A fitted model's guesses for known or invented materials (not first-principles results):

compound, space group, system, functional, remark, result
MgMnCoF₆, "P-31c, #163", -, ML-DFT-HSE06, -, estimated Eg 5.09 eV
Fe3Co2Sn3, P4/mmm, -, ML-DFT-r2SCAN, -, estimated Eg 0.00 eV
Pd2Ti5, I4/mmm, (001) surface, ML-DFT-PBEsol, -, E_surf 1.96 J m-2
"non-crystalline Si–Y–O (23.9 at.% Si, 11.3 at.% Y and 64.8 at.% O)", -, -, ML-DFT-r2SCAN, a learned potential made the glass, per-atom formation energy -3.19 eV per atom
Ta₂NIn(0001) slab, "P6₃/mmc, #194", -, ML-DFT-r2SCAN, -, Ead of C using r²SCAN 1.21 eV
ZrAl3 on AlGaN2(0001), -, -, ML-r2SCAN with HSE06 band edges, this method failed a lab check, Schottky barrier to the conduction band 1.26 eV
MgCu3H4, I-42m, -, an ML model of an optimally tuned hybrid with spin-orbit coupling, -, estimated Eg 1.28 eV
Th₃CoSe₂, "P4/mmm, #123", -, ML-r2SCAN+rVV10, -, E_form -1.17 eV per atom
K₃TiO₃(NLi₂), "P-1, #2", -, ML-DFT-r2SCAN, -, electron effective mass 0.66 m_e
Y₂Zn₂Se₅, "Cm, #8", v_Y, ML-r2SCAN+rVV10 with HSE06 band edges, further charges may be stable, (0/1-) charge transition level above the VBM 0.43 eV
Zr₃TiO₈(100) slab, "I-42m, #121", -, ML-DFT-r2SCAN, -, valence band maximum below the vacuum level 7.10 eV
La₂Te₃, "Pnma, #62", -, ML-r2SCAN+rVV10, -, estimated Eg 0.42 eV
"Ge/Si₀.₆₂₅Ge₀.₂₅Sn₀.₁₂₅, pseudomorphic on Si(001)", -, -, ML-HSE06 + SOC, this method failed a lab check, conduction band lineup (Si₀.₆₂₅Ge₀.₂₅Sn₀.₁₂₅ measured from Ge) -0.34 eV
Ru₂MnSb(110) slab, "I4/mmm, #139", -, ML-DFT-r2SCAN, -, vacuum work function 4.31 eV
LiNi(150) slab, "Cmcm, #63", -, ML-DFT-r2SCAN, -, E_surf 1.03 J m-2
P63/mmc NbSe2(0001) on P42/mnm ZnSb2O6(100), -, -, ML-r2SCAN+rVV10 with HSE06 band edges, this method failed a lab check, Schottky barrier to the conduction band -0.08 eV
Nb, Im-3m, dilute Ta solute, ML-DFT-r2SCAN, -, heat of solution ΔH_sol from the pure element -0.01 eV
C₃₈H₂₈S₂O₈, "P-1, #2", -, ML-DFT-HSE06, -, estimated Eg 3.34 eV
Mg6NiO8, Fm-3m, Cu on Ni's site, "an ML model of the study of a defect (r2SCAN, against HSE06's band edges)", further charges may be stable, defect formation enthalpy at mid-gap EF under the growth conditions most favourable to the defect 1.52 eV
LiH, Fm-3m, Pu on Li's site, ML-DFT-HSE06, further charges may be stable, (0/1-) charge transition level above the VBM 4.21 eV
a-GaMg (atomic ratio Ga:Mg = 91:9), -, -, ML-r2SCAN with HSE06's shift, a learned potential made the glass; this method failed a lab check, estimated Tauc gap 1.29 eV
RbK2LuV2O8, C2/c, -, ML-DFT-r2SCAN, -, low-frequency dielectric constant 10.3
ZrCrSi, Pnma, (101) surface, ML-DFT-r2SCAN, -, vacuum work function 3.58 eV
RaF2, Fm-3m, -, ML-DFT-HSE06, -, estimated Eg 7.96 eV
BeZnGe2As4, I-4, Al on Be's site, ML-DD-RSH-CAM, further charges may be stable, (1+/0) charge transition level above the VBM 1.33 eV
"PbSnO₃/BiAl₀.₂₅Sc₀.₇₅O₃, pseudomorphic on LaGa₀.₅Sc₀.₅O₃(001)", -, -, an ML model of a dielectric-dependent hybrid + SOC, this method failed a lab check, conduction band lineup (BiAl₀.₂₅Sc₀.₇₅O₃ measured from PbSnO₃) 0.55 eV
Sr₁₁O₁₀, "Immm, #71", -, ML-DFT-HSE06, -, estimated Eg 0.00 eV
PrCuGa, P-6m2, (10-11) surface, an ML model of the study of adsorption in HSE06+D4 (starting from r2SCAN+rVV10's structures), -, O adsorption energy (HSE06+D4) -1.89 eV
a-NiWAl (atomic ratio Ni:W:Al = 53:35:12), -, -, ML-DFT-r2SCAN, a learned potential made the glass, energy of formation ΔEf 0.05 eV per atom
Tl₂SrTe₂(211) slab, "P4/mmm, #123", -, ML-DFT-r2SCAN, -, E_surf 0.26 J m-2
Ga4TiO8, C2/m, "F on O's site, in the growth that favours it most", ML-r2SCAN with HSE06 band edges, further charges may be stable, formation energy with the Fermi level at midgap -1.15 eV
CuBe₂GaSe₄, "I-4, #82", -, ML-DFT-r2SCAN, without LO-TO splitting, top zone-centre optical mode 507 1/cm